Rough figures, taken from calculations and perturbed at random

At the approximate HSE06 level, Mg on Hf's site next to W on Hf's site in monoclinic HfO2 (P21/c) (remark: the host may rearrange around Mg_Hf–W_Hf(+2)) shows a transition level above valence band (+2/0) of 1.23 eV.
According to approximate HSE06, N replacing an O atom beside substitutional C on the O sublattice in sapphire (Al2O3) (remark: the host may rearrange around C_O–N_O(+3)) has a stabilization energy of the pair in C_O(+3) + N_O(0) → C_O–N_O(+3) of 3.51 eV.
According to approximate HSE06, Ga on the Hf site paired with N on the O site in HfZrO4 (Pc) (an ordered alloy) has a thermodynamic +3/+2 level above the valence band of 2.79 eV.
According to approximate HSE06, Ca on the Zr site next to N replacing an O atom in monoclinic ZrO2 (remark: Ca_Zr–N_O(-1) has rearranged away from the named sites; the host may rearrange around Ca_Zr–N_O(-1)) has a defect-pair binding energy for Ca_Zr(-2) + N_O(+1) → Ca_Zr–N_O(-1) of 0.89 eV.
At the approximate HSE06 level, Si occupying one C site next to Ga on the Si sublattice in 4H-SiC (P63mc) (remark: Ga_Si–Si_C(+5) can rearrange into a lower defect; Ga_Si–Si_C(+5) may not be converged; Ga_Si–Si_C(+1) can rearrange into a lower defect; Ga_Si–Si_C can rearrange into a lower defect) shows a transition level above valence band (+5/+1) of -0.14 eV.
According to approximate HSE06, the Li_Mg-N_O pair in B1 MgO has a transition level below conduction band (+3/0) of 5.48 eV.
At the approximate r2SCAN level, H_i(-1) in AlN (P63mc) (wurtzite) shows a rate-limiting migration barrier (along [0 0 1]) of 1.43 eV.
According to approximate HSE06, a complex of S occupying one C site and the Si-on-C substitution at nearest-neighbour separation in C (Fd-3m) has a thermodynamic 0/-1 level above the valence band of 5.05 eV.
At the approximate HSE06 level, a nearest-neighbor pair of a Zn atom occupying a Ga site and Cd at a Ga site in zinc-blende GaP shows a position of the -1/-2 level above the VBM of 1.08 eV.
At the approximate HSE06 level, a complex of an Al_Sc substitution and a Sc vacancy in bixbyite Sc2O3 shows an energy gain upon Al_Sc(0) + v_Sc(-3) → Al_Sc–v_Sc(-3) of -0.25 eV.
According to approximate HSE06, substitutional S on the N site directly beside C occupying one B site in c-BN (remark: C_B–S_N(0) can rearrange into a lower defect; C_B–S_N can rearrange into a lower defect) has a binding energy (positive if they attract) (C_B(-1) + S_N(+1) → C_B–S_N(0)) of 1.76 eV.
At the approximate HSE06 level, the nearest-neighbour configuration of a vacancy on the Ge sublattice and C substituting for Ge in germanium shows an association energy for C_Ge(0) + v_Ge(-1) → C_Ge–v_Ge(-1) of 0.02 eV.
At the approximate r2SCAN level, Pd migration by the interstitial mechanism in SnO2 (P42/mnm) (rutile, charge +2) shows a long-range migration barrier (along [0 0 1]) of 1.23 eV.
According to approximate HSE06, the first-neighbour pair formed by substitutional Ga on the Zn site and an empty Zn lattice site in wurtzite ZnO has a neutral complex dissociation energy of 2.71 eV.
According to approximate HSE06, a complex of substitutional P on the Si sublattice and Ti in place of one Hf atom in HfSiO4 (I41/amd) has a +1/0 level, VBM-referenced of 3.67 eV.
According to approximate HSE06, B substituting for Ga next to the B_Ga substitutional defect in wurtzite GaN has a binding energy (positive if they attract) (B_Ga(0) + B_Ga(0) → B_Ga–B_Ga(0)) of -0.29 eV.
According to approximate HSE06, the Al_Ga-Ga_i pair in beta-Ga2O3 (C2/m) has a E_B (neutral) of -0.05 eV.
According to approximate HSE06, the nearest-neighbour configuration of the V_O defect and the Si-on-Ge substitution in rutile GeO2 has a ε(+2/0) − E_V of 2.47 eV.
According to approximate HSE06, the nearest-neighbour configuration of the Li_Zn substitutional defect and the Al_Zn substitutional defect in zinc-blende ZnSe has a reaction energy gain for Al_Zn(+1) + Li_Zn(-1) → Al_Zn–Li_Zn(0) of 0.24 eV.
According to approximate HSE06, Be substituting for Ga next to a Ga vacancy in zinc-blende GaSb (F-43m) has a binding energy (positive if they attract) (Be_Ga(-1) + v_Ga(-2) → Be_Ga–v_Ga(-3)) of -0.29 eV.
At the approximate HSE06 level, the C_O substitutional defect paired with interstitial K at nearest-neighbour distance in α-quartz SiO2 shows a ε(+1/0) − E_V of 3 eV.
At the approximate HSE06 level, a vacant S site next to the V_S defect in 2H-MoS2 (P63/mmc) (remark: v_S–v_S(-3) has its parts in two layers) shows a fixed-charge binding energy for v_S(-2) + v_S(-1) → v_S–v_S(-3) of 0.05 eV.
At the approximate HSE06 level, interstitially diffusing K carrying total charge +1 in AlAs (zinc-blende) shows a long-range migration barrier (in all three dimensions) of 1.65 eV.
At the approximate HSE06 level, interstitial hydrogen beside substitutional tungsten on the indium sublattice in InGaZnO4 (P2/m) (an ordered alloy) shows a neutral binding energy of -0.55 eV.
According to approximate HSE06, C at a N site next to substitutional P on the Si sublattice in β-Si3N4 (remark: some electrons of C_N–P_Si(-4) may be the host's own; C_N–P_Si(-4) may not be converged; some electrons of P_Si(-3) may be the host's own) has a charge-conserving binding energy for C_N(-1) + P_Si(-3) → C_N–P_Si(-4) of -1.43 eV.
According to approximate HSE06, an As vacancy beside Se on the As site in zinc-blende GaAs (F-43m) (remark: Se_As–v_As can rearrange into a lower defect; v_As can rearrange into a lower defect) has an energy gain upon Se_As(+1) + v_As(+1) → Se_As–v_As(+2) of -0.29 eV.
At the approximate HSE06 level, S on As's site next to a vacancy of Ga in In0.5Ga0.5As, with In and Ga in alternate (001) planes (the real alloy is mostly random) (remark: v_Ga can rearrange into a lower defect) shows a binding energy at E_F = mid-gap of 1.27 eV.
According to approximate HSE06, the first-neighbour pair formed by an empty Si lattice site and the Si vacancy in zinc-blende SiGe (F-43m) (an ordered alloy) (remark: v_Si–v_Si(0) can rearrange into a lower defect; v_Si–v_Si can rearrange into a lower defect) has a neutral-state association energy of 1.41 eV.
At the approximate HSE06 level, an extra, interstitial oxygen atom beside a silicon atom occupying an indium site in bixbyite In2O3 shows an energy of the +2/+1 transition above the valence band top of 0.25 eV.
At the approximate HSE06 level, a nearest-neighbor pair of a F_i interstitial and the Si vacancy in diamond cubic Si shows a complex binding energy, v_Si(-1) + F_i(+1) → v_Si–F_i(0) of 2.33 eV.